Learned estimates of DFT results for materials that may not exist (not first-principles results).

With ML-r2SCAN+rVV10, we obtain for Li6Nb5WOF35 (P1, triclinic) a conduction-band effective mass of 48 mₑ. With ML-r2SCAN, we obtain for Hf5VIn4Sn4C2 (I4/mmm, tetragonal) an electron-phonon resistivity at 300 K of 40.9 μΩ·cm.